Properties predicted by machine learning for possibly hypothetical materials:

compound & symmetry & case & functional & remark & result \\
\hline
Ba2Cu2HfS5 & P21 & at 300 K & ML-r²SCAN & - & isotopically pure lattice thermal conductivity 1.11 W/(m K) \\
BaAg4Te3 & Cmcm & - & ML-HSE & - & predicted band gap 0.71 eV \\
Pb (001)/Sr-terminated orthorhombic perovskite-structured SrHfO3 (010) interface & - & - & ML-r2SCAN+rVV10 & this method failed a lab check & work of separation 0.49 J/m² \\
bilayer BiAs2S7 & - & - & ML-r2SCAN+rVV10 & this method failed a lab check & work of separation 0.266 J/m² \\
Mo3O4F4 & P3m1, No. 156 & - & ML-HSE & - & predicted band gap 2.32 eV \\
Ta2Ni (101) [I4/mcm] on top of BaSiF6 (10-10) [R-3m] & - & - & ML-r2SCAN+rVV10 & this method failed a lab check & work of separation 0.66 J/m² \\
Lu5Ge3 & P63/mcm, No. 193 & - & ML-r²SCAN & - & predicted band gap 0.00 eV \\
CsRh2P2(114) slab & I4/mmm, No. 139 & - & ML-r²SCAN & - & surface energy 0.67 J/m2 \\
GaPd4Se2Cl4 & P-42m & - & ML-r²SCAN & - & predicted band gap 0.00 eV \\
Al2Zn5PN7 & Cc & (010) surface & an ML model of the study of adsorption in HSE06 (starting from r2SCAN's structures) & - & adsorption energy of CO by HSE06 -1.12 eV \\
Ta2Ge3Si(2-1-12) slab & P3112, No. 151 & - & ML-r²SCAN & - & surface energy 1.68 J/m2 \\
melt-quenched amorphous Se0.71Te0.15Sb0.14 & - & - & ML-r2SCAN+D3 & a learned potential made the glass & formation energy 0.02 eV/atom \\
Ca3PbSi2O9 & P-1 & - & ML-r²SCAN & without LO-TO splitting & highest zone-center phonon 1002 cm-1 \\
amorphous SiO2/HfO2 stack with an oxide layer whose cations are 75% magnesium and 25% lead & - & - & ML-r²SCAN & a learned potential made the glass; this method failed a lab check; the HfO2 is largely crystalline & threshold shift -0.549 V \\
MnAs & P4/nmm & neutral As vacancy, As-rich & ML-r²SCAN & - & formation energy 1.77 eV \\
PbPtPuO6 & P-31c, No. 163 & - & ML-r²SCAN & - & hole mass 2.28 m_e \\
PdCu/4H-SiC (0001) Schottky contact & - & - & ML-r²SCAN & - & interface energy 0.86 J/m² \\
interface of GaAsP (37.5% P) with Al0.125Ga0.875As0.875P0.125 on a (001) GaAs substrate & - & - & ML-HSE06 + SOC & this method failed a lab check & hole barrier from the first layer into the second 0.01 eV \\
Cu3AsS4 (010) [Pmn21] on MoO3 (100) [Pnma] & - & - & ML-r2SCAN+rVV10 with HSE06 band edges & - & valence offset (film less substrate) 2.48 eV \\
YPt3/InGaP2 (110) Schottky contact & - & - & ML-r²SCAN & - & interface energy 0.01 J/m² \\
melt-quenched amorphous B0.55Ta0.3W0.15 & - & - & ML-r²SCAN & a learned potential made the glass & density 13.06 g/cm³ \\
BaMgTaAsF14 & P4/mmm, No. 123 & - & ML-HSE & - & electronic permittivity 1.99 \\
amorphous As78Al22 oxynitride with 9% N & - & - & an ML model of a learned potential & - & density 3.55 g/cm³ \\
spurrite Ca5Si2O8(CO3) & - & - & ML-r²SCAN & - & static dielectric constant 10.2 \\